Surrogate-model predictions for known or invented materials (not calculations).

Li4Pt3Si (R32)
functional: ML-r2SCAN, quasi-harmonic to first order
r2SCAN-calculated average linear thermal expansivity at T = 300 K: 16.7 ppm/K

HfZr3Pb6O16 (P-1)
functional: ML-DFT (r2SCAN)
orientation-averaged linear expansion coefficient α(300 K): 6.1 ppm/K